ML-r²SCAN predicts that CsBa7Ir12O36(O2) (space group R3) has an estimated energy band gap of 0.00 eV.

ML-r2SCAN+rVV10 gives InAl3Se4 (space group P63mc) an estimated energy band gap of 1.52 eV.

ML-r²SCAN predicts that Mg9BSb20Pd18 (space group I4mm) has an estimated energy band gap of 0.00 eV.

ML-r2SCAN+U+rVV10 predicts that Hf5H6MnN2O6 (space group P21/c) has an estimated energy band gap of 2.20 eV.